Machine-learning estimates, not calculations

Calculations on P6₃/mmc ruthenium(0001) grown on P6₃/mmc hafnium(0001) with ML-estimated r²SCAN+rVV10 yield an interfacial work of separation of 5.6 J/m^2.
With ML-estimated r²SCAN+rVV10, we obtain for P63/mmc Mg(0001) on Pm-3n Nb3Ge(111) an interfacial work of separation of 2.09 J/m^2.
Calculations on P6₃/mmc ruthenium(10-10) grown on Pa-3 platinum diphosphide (110) with ML-estimated r²SCAN+rVV10 (remark: this method failed a lab check: work of separation) yield an interfacial work of separation of 3.73 J/m^2.
Calculations on Pm-3n Mo3Si(100) on Fm-3m PmPo(100) with ML-estimated r²SCAN+rVV10 yield an interfacial work of separation of 2.09 J/m^2.